{"formula": "In₃Cu₃Te₄O₄", "sg": "R3m, #160", "xc": "ML-rev-vdW-DF2", "electronic DOS g(EF) [per eV per atom]": 0.318}
{"formula": "Sc-Mg-Au-Al compound ScMgAuAl", "sg": "F4̄3m, #216", "xc": "ML-DFT (r2SCAN)", "D(EF) [per eV per atom]": 0.312}